Surrogate-model predictions

Task: estimate the ML-r2SCAN+rVV10 result for a Ti2GaN(10-10)/CuAu(101) stack.
Answer: work of separation per unit area 2.22 J/m^2

Q: What does ML-r2SCAN+rVV10 give for a LiPb(11-20)/Fe3Al2Si4(010) stack?
A: The work of separation per unit area is 1.65 J/m^2.

Q: What does ML-r2SCAN+rVV10 give for Pbam Ru5Si3(100) on Pmmn TaNi3(001)?
A: The work of separation per unit area is 4.66 J/m^2.

Task: estimate the ML-r2SCAN+rVV10 result for a MoN(10-10)/NdOBr(001) stack (remark: this method failed a lab check: work of separation).
Answer: work of separation per unit area 0.52 J/m^2

Q: What does ML-r2SCAN+rVV10 give for a ZrGe2(021)/KMgH3(110) stack (remark: this method failed a lab check: work of separation)?
A: The work of separation per unit area is 0.96 J/m^2.

Q: What does ML-r2SCAN+rVV10 give for an Ir3Si4(100)/AlGaAs2(001) [zincblende (100)] stack (remark: this method failed a lab check: work of separation)?
A: The work of separation per unit area is 1.86 J/m^2.

Task: estimate the ML-r2SCAN+rVV10 result for an InSe(0001) [P63/mmc]/RbSmO2(0001) stack.
Answer: work of separation per unit area 0.27 J/m^2

Q: What does ML-r2SCAN+rVV10 give for a MgB2(10-10)/Mg3Sb2(0001) stack (remark: this method failed a lab check: work of separation)?
A: The work of separation per unit area is 1.89 J/m^2.

Q: What does ML-r2SCAN+rVV10 give for a Ba2ZrO4(001)/CdTe(100) stack?
A: The work of separation per unit area is 0.55 J/m^2.

Q: What does ML-r2SCAN+rVV10 give for a HgCdO2(11-1)/ZnO2H2(001) stack?
A: The work of separation per unit area is 0.97 J/m^2.

Task: estimate the ML-r2SCAN+rVV10 result for a SrCN2(11-20)/BeF2(10-10) stack.
Answer: work of separation per unit area 0.91 J/m^2

Q: What does ML-r2SCAN+rVV10 give for a HfC(100)/Zr2Ni(101) stack?
A: The work of separation per unit area is 3.1 J/m^2.

Q: What does ML-r2SCAN+rVV10 give for a ZrNi3(10-10)/CaNb2O6(010) stack (remark: this method failed a lab check: work of separation)?
A: The work of separation per unit area is 1.62 J/m^2.

Q: What does ML-r2SCAN+rVV10 give for a ScF3(110)/TlBr(110) stack?
A: The work of separation per unit area is 0.75 J/m^2.

Task: estimate the ML-r2SCAN+rVV10 result for a TmIn3(110)/hexagonal Co(0001) stack.
Answer: work of separation per unit area 2.62 J/m^2

Task: estimate the ML-r2SCAN+rVV10 result for a ZrNi3(0001)/Ac(111) stack.
Answer: work of separation per unit area 2.82 J/m^2

Q: What does ML-r2SCAN+rVV10 give for a Ti2AlN(0001)/Ta3AlC2(0001) stack?
A: The work of separation per unit area is 5.78 J/m^2.

Q: What does ML-r2SCAN+rVV10 give for a TiSe2(0001)/RbSmS2(11-20) stack (remark: this method failed a lab check: work of separation)?
A: The work of separation per unit area is 0.38 J/m^2.

Q: What does ML-r2SCAN+rVV10 give for the tugarinovite-structured MoO2(100)/RuAl(110) interface (remark: this method has passed no lab check, and failed one on pairs that react)?
A: The interface separation energy is 2.18 J/m^2.

Task: estimate the ML-r2SCAN+rVV10 result for P42/mnm Ti2N(111) on F-43m GaAs(100) (remark: this method failed a lab check: work of separation).
Answer: work of separation per unit area 2.91 J/m^2

Task: estimate the ML-r2SCAN+rVV10 result for a BaMg2Sb2(0001)/Sc2S3(001) stack.
Answer: work of separation per unit area 0.72 J/m^2

Task: estimate the ML-r2SCAN+rVV10 result for a Mo5Si3(110)/Ni3Si(110) stack.
Answer: work of separation per unit area 5.18 J/m^2

Task: estimate the ML-r2SCAN+rVV10 result for a KBr(100)/As2SO6(001) stack.
Answer: work of separation per unit area 0.26 J/m^2

Q: What does ML-r2SCAN+rVV10 give for a Sr2NBr(0001)/Rb2P3(111) stack?
A: The work of separation per unit area is 0.34 J/m^2.

Q: What does ML-r2SCAN+rVV10 give for Pm-3m CuAu3(110) on P4/mmm MnAl(001)?
A: The work of separation per unit area is 3.32 J/m^2.

Q: What does ML-r2SCAN+rVV10 give for an As(0001)/YOF(0001) stack (remark: this method failed a lab check: work of separation)?
A: The work of separation per unit area is 0.43 J/m^2.

Q: What does ML-r2SCAN+rVV10 give for a ScS(100)/BaSiN2(010) stack (remark: this method failed a lab check: work of separation)?
A: The work of separation per unit area is 0.34 J/m^2.

Q: What does ML-r2SCAN+rVV10 give for RuAl(110) on SiO2(001) (α-cristobalite structure) (remark: this method failed a lab check: a work of adhesion's change between two substrates)?
A: The interface separation energy is 1.9 J/m^2.

Task: estimate the ML-r2SCAN+rVV10 result for Tl(0001) on IrSi(011) (MnP structure) (remark: this method has passed no lab check, and failed one on pairs that react).
Answer: interface separation energy 1.47 J/m^2

Q: What does ML-r2SCAN+rVV10 give for a Mo(110)/Pd3B(110) stack?
A: The work of separation per unit area is 4.22 J/m^2.

Task: estimate the ML-r2SCAN+rVV10 result for a CuRhO2(10-14)/Sr2B2O5(001) stack.
Answer: work of separation per unit area 0.59 J/m^2

Q: What does ML-r2SCAN+rVV10 give for an AuZn(110)/Ni2In3(10-10) stack?
A: The work of separation per unit area is 2.27 J/m^2.